These calculated values have been blurred a little, so none is exact

Hf0.5Zr0.5O2 in hafnia's polar orthorhombic form, with Hf and Zr in alternate (001) planes, nearest-neighbor pair of a Sr_Hf substitution and La in place of one Zr atom by approximate HSE06 (remark: the host may rearrange around La_Zr–Sr_Hf(+2); the host may rearrange around Sr_Hf(+2)) → binding energy of the pair in charge state +2 0.8 eV
m-HfO2, extra, interstitial H atom beside C in place of one O atom by approximate HSE06 → +3/+1 level relative to the VBM 2.76 eV